interface of Al₀.₇₅Ga₀.₂₅As₀.₆₈₇₅Sb₀.₃₁₂₅ with GaP₀.₄₃₇₅As₀.₅₆₂₅, strained to InP (001); ML-HSE06 + spin-orbit coupling (remark: this method failed a lab check); E_v(Al₀.₇₅Ga₀.₂₅As₀.₆₈₇₅Sb₀.₃₁₂₅) - E_v(GaAs₀.₅₆₂₅P₀.₄₃₇₅) -0.11 eV
AlAs0.4375P0.5625/Al0.75Ga0.25As on Al0.375Ga0.625As(001); ML-HSE06 + spin-orbit coupling (remark: this method failed a lab check); E_v(AlAs₀.₄₃₇₅P₀.₅₆₂₅) - E_v(Al₀.₇₅Ga₀.₂₅As) -0.33 eV
In0.125Ga0.875As0.875Sb0.125/In0.0625Al0.9375As on GaAs(110); ML-HSE06 + spin-orbit coupling (remark: this method failed a lab check); E_v(In₀.₁₂₅Ga₀.₈₇₅As₀.₈₇₅Sb₀.₁₂₅) - E_v(In₀.₀₆₂₅Al₀.₉₃₇₅As) 0.79 eV
interface of Al₀.₁₈₇₅Ga₀.₈₁₂₅As₀.₆₈₇₅P₀.₃₁₂₅ with AlAs, strained to GaAs (110); ML-HSE06 + spin-orbit coupling (remark: this method failed a lab check); E_v(Al₀.₁₈₇₅Ga₀.₈₁₂₅As₀.₆₈₇₅P₀.₃₁₂₅) - E_v(AlAs) 0.37 eV